Properties predicted by machine learning for possibly hypothetical materials:

ZnAs2(100) (P21/c)/AgBSe2(101) (I-42d) | ML-r2SCAN+rVV10 with HSE06 band edges | VBM of ZnAs2 relative to AgBSe2 0.66 eV
Ca3Pt2Ga (Fd-3m) | ML-DFT (r2SCAN) | ωp 2.61 eV